These calculated values have been blurred a little, so none is exact

formula & space group & system & functional & remark & result \\
\hline
zinc blende ZnTe & F-43m & interstitial Ga (Ga_i) diffusion, +1 charge state & approximate r2SCAN meta-GGA & - & migration barrier for 3D diffusion 0.93 eV \\
α-quartz silicon(IV) oxide & P3_221 & interstitial Mg (Mg_i) diffusion, +2 charge state & approximate r2SCAN meta-GGA & - & migration energy barrier along the [0 0 1] direction 0.49 eV \\
zinc blende boron monoarsenide & F-43m & interstitial O (O_i) diffusion, neutral & approximate r2SCAN meta-GGA & - & migration barrier for 3D diffusion 2.49 eV \\
zinc blende gallium monoarsenide & F-43m & Ga-vacancy-assisted migration of Ga-site Al, -3 charge state & approximate r2SCAN meta-GGA & - & migration barrier for 3D diffusion 1.57 eV \\
HfO2 & P21/c & Y migration by the vacancy mechanism, monoclinic, on Hf's site, paired with a vacancy of Hf, charge -5 & approximate HSE06 hybrid DFT & The guest and the vacancy have formal charges of one sign, so they may repel, and be kept together only by the definition & migration energy barrier along the [0 0 1] direction 2.75 eV \\
La2O3 & P-3m1 & K migration by the interstitial mechanism, hexagonal, charge +1 & approximate r2SCAN meta-GGA & - & migration energy for two-dimensional diffusion in the (0 0 1) plane 1.08 eV \\
ordered crystalline indium gallium zinc oxide & P2/m & interstitial Ge (Ge_i) diffusion, +2 charge state & approximate r2SCAN meta-GGA & - & migration energy barrier along the [0 1 0] direction 1.64 eV \\
rutile germanium oxide & P4_2/mnm & interstitial Si (Si_i) diffusion, +2 charge state & approximate r2SCAN meta-GGA & At the lowest form or the saddle a carrier is only weakly bound, and spreads over much of the supercell & migration energy barrier along the [0 0 1] direction 1.55 eV \\